Q: What does ML-r2SCAN, quasi-harmonic to first order give for Tl2Cr3O12 [Pbcn]?
A: The mean linear thermal expansion coefficient at 300 K from r2SCAN is 10 ppm/K.

Task: estimate the ML model of a dielectric-dependent hybrid + spin-orbit coupling result for the junction between SrSnO3 and YAl0.5Lu0.5O3, coherently strained to (001)-oriented SrTiO3 (remark: this method failed a lab check).
Answer: valence band offset ΔEv (positive if lower in YAl0.5Lu0.5O3) -1.0 eV